Neural-network predictions for known or invented materials (not simulated directly).

[ML-r2SCAN+rVV10] Sr3CaPt [C2/c], (110) surface: vacuum work function = 2.63 eV
[ML-r2SCAN] Na2Cd(CrO4)2 [C2/c, monoclinic]: incompressibility = 48.2 GPa
[ML-r2SCAN with HSE06 band edges] TmSc3O6 [Ibca, orthorhombic], Cl_{O} defect, in the growth environment that most promotes this defect (remark: further charges may be stable): formation energy with the Fermi level at midgap = 0.24 eV
[ML-r2SCAN+rVV10 with HSE06 band edges] ZrSiTe/1L WS2 junction (remark: this method failed a lab check): n-type Schottky barrier = 1.14 eV
[ML-HSE06+SOC] In0.4375Ga0.5625As/In0.5625Al0.25Ga0.1875P heterojunction (substrate: InP(001)) (remark: this method failed a lab check): electron barrier from In0.4375Ga0.5625As into In0.5625Al0.25Ga0.1875P = 0.66 eV
[ML-r2SCAN] non-crystalline Al33Ti11Zr56 (remark: a learned potential made the glass; the modulus is about 15% above a fully relaxed glass's): elastic modulus (E) = 98 GPa
[ML-RPBE] Ac4GaTe3 [P2/c, monoclinic], (121) surface plane: RPBE ΔE_ads(*H) = -0.23 eV
[ML-r2SCAN] CaMnIrGe2 [I-4m2, tetragonal], (116) surface plane: vacuum work function = 3.92 eV
[ML-HSE06] AuScHfO5 [P1, triclinic], (110) surface plane, from the bulk band edges: IP = 7.50 eV
[ML-HSE06] Y2O3-Sc2O3-Ta2O5-MgO glass (28.3 mol% Sc2O3, 23 mol% MgO and 13.3 mol% Ta2O5, balance Y2O3) (remark: a learned potential made the glass): estimated bandgap energy with band tails included = 4.98 eV
[ML-r2SCAN+rVV10] LiCdAlTe3 [Cc, monoclinic]: shear modulus = 13.8 GPa
[ML-r2SCAN] amorphous Ba27As23Te50 (remark: a learned potential made the glass): ε(0) = 20.4
[ML-r2SCAN with HSE06 band edges] LiSi2C3 [Cmc21, orthorhombic], Fe_{Li} defect (remark: further charges may be stable): donor level (+/0) above E_v = 1.98 eV
[ML-r2SCAN] Sc3Ti/SiO2 interface (remark: a learned potential made the glass): unrelaxed interfacial separation energy per unit area = 3.95 J m-2
[ML-r2SCAN+rVV10] Os (0001) on a Ti-terminated Ti5Si3 (0001) substrate (remark: this method failed a lab check): W_sep = 4.56 J m-2
[ML-r2SCAN+rVV10 with HSE06 band edges] Pca21 CoAsS(010) on R-3m CuGaO2(01-12), fit 2: hole barrier from CoAsS into CuGaO2 = -0.14 eV
[ML-r2SCAN] Co2ScZn [Fm-3m, cubic], neutral Va_{Zn} defect, Zn-rich: energy of formation = 1.91 eV
[ML-r2SCAN+rVV10] MoSi2 (110) [I4/mmm]/SrBi2Ta2O9 (100) [Cmc21] junction (remark: this method failed a lab check): W_sep = 1.90 J m-2
[ML-r2SCAN+U] Rb2KWF6 [Fm-3m, cubic]: CBM effective mass = 0.48 m_0
[ML-r2SCAN+rVV10] amorphous Al45Co29La26 oxide (remark: a learned potential made the glass): E_form = -3.03 eV per atom
[ML-r2SCAN+rVV10] C8H5BrN4 [P21/c, monoclinic]: estimated band-gap energy = 2.97 eV
[ML-r2SCAN+rVV10] WMoSe3S [P-6m2, hexagonal]: CBM effective mass = 0.51 m_0
[ML-r2SCAN] I in Pt at 600 K: Gibbs energy of GB segregation = -1.03 eV
[ML-HSE06+SOC] In0.1875Ga0.8125As0.375P0.625/Si heterojunction (substrate: ZnSe0.5625Te0.4375(001)) (remark: this method failed a lab check): hole barrier from In0.1875Ga0.8125As0.375P0.625 into Si = -0.08 eV